Surrogate-model predictions

Q: What does estimated hybrid DFT (HSE06) give for V(As)-F(As) in zinc-blende AlAs (remark: shallow levels aren't counted)?
A: The charge-state transition level (3+/2+) referenced to the VBM is 0.42 eV.

Q: What does surrogate hybrid DFT (HSE06) give for P(Si)-Cl(Si) in 3C-SiC (remark: shallow levels aren't counted)?
A: The charge-state transition level (2+/+) referenced to the VBM is 1.58 eV.

Q: What does ML-predicted hybrid DFT (HSE06) give for Cr(i)-Sn(Al) in wurtzite AlN (P6_3mc, #186)?
A: The complex binding energy for Sn(Al)^{•} + Cr(i)^{×} ⇌ (Sn(Al)-Cr(i))^{•} (energy cost of separating the pair) is 0.49 eV.

Q: What does ML-predicted hybrid DFT (HSE06) give for Ca(Si)-C(Si) in quartz (SiO2) (P3_221, #154)?
A: The complex binding energy for C(Si)^{×} + Ca(Si)′′ ⇌ (C(Si)-Ca(Si))′′ (energy cost of separating the pair) is 1.13 eV.

Task: estimate the ML-hybrid DFT (HSE06) result for O(Se)-F(Se) in zinc-blende ZnSe.
Answer: complex binding energy for F(Se)′ + O(Se)^{×} ⇌ (F(Se)-O(Se))′ (energy cost of separating the pair) 0.31 eV

Task: estimate the ML-estimated hybrid DFT (HSE06) result for F(i)-Ta(In) in c-In2O3.
Answer: complex binding energy for neutral pair from neutral constituents (energy cost of separating the pair) 2.61 eV

Task: estimate the ML-estimated DFT (r2SCAN) result for diffusion of the Ag(Si)-V(Si) complex in orthorhombic TiSi2 (Fddd, #70) (C54).
Answer: migration barrier 1.41 eV

Q: What does estimated hybrid DFT (HSE06) give for Be on Al's site next to Li on Al's site in α-Al2O3 (R-3c)?
A: The complex binding energy for neutral pair from neutral constituents (energy cost of separating the pair) is 0.93 eV.

Q: What does surrogate hybrid DFT (HSE06) give for Si(Zr)-O(Zr) in monoclinic ZrO2?
A: The complex binding energy for neutral pair from neutral constituents (energy cost of separating the pair) is 0.9 eV.

Task: estimate the ML-hybrid DFT (HSE06) result for Ta(Si)-O(N) in beta-Si3N4.
Answer: complex binding energy for O(N)^{•} + Ta(Si)^{•} ⇌ (O(N)-Ta(Si))^{••} (energy cost of separating the pair) -0.44 eV

Q: What does estimated hybrid DFT (HSE06) give for W(Si)-Be(Si) in zircon-type ZrSiO4 (remark: shallow levels aren't counted)?
A: The charge-state transition level (+/0) referenced to the VBM is 0.97 eV.

Task: estimate the estimated hybrid DFT (HSE06) result for the complex formed by a Be-on-Zn substitution and a B-on-Zn substitution in sphalerite (zinc sulphide) (remark: shallow levels aren't counted).
Answer: charge-state transition level (+/-) referenced to the VBM 3.16 eV